# Surrogate-model predictions for possibly hypothetical materials

Task: estimate the ML-r2SCAN meta-GGA result for the (0001) surface of TaCr3 (R-3m).
Answer: work function 3.96 eV

Task: estimate the ML-r2SCAN meta-GGA result for monoclinic Au₃Pd₂La₂ (#12).
Answer: incompressibility 96 GPa